ML estimates for materials that may not exist (not first-principles results)

orthorhombic H1 O2 P1 (P212121) by ML-r2SCAN+rVV10 -> hole mass 3.20 m_e
Sr2PaVS6 (R3) by ML-r2SCAN -> hole mass 5.3 m_e
monoclinic Ba1 Co1 F6 Mg1 (C2/c) by ML-r2SCAN+U -> hole mass 32.3 m_e
trigonal Cr2 Ge1 Hf2 O14 Ti1 (P-3m1) by ML-r2SCAN+rVV10 -> hole mass 3.7 m_e
trigonal Br2 N2 Sr2 Ti1 (P-3) by ML-r2SCAN -> hole mass 2.06 m_e
rhombohedral Cs1 O10 Rb1 Sb2 Sr4 (R-3) by ML-r2SCAN -> hole mass 7.5 m_e
orthorhombic Al1 Cu2 Gd1 O7 Sr2 (Ima2) by ML-r2SCAN -> hole mass 0.65 m_e
monoclinic La2 O6 Sc1 V1 (P21/c) by ML-r2SCAN -> hole mass 13.5 m_e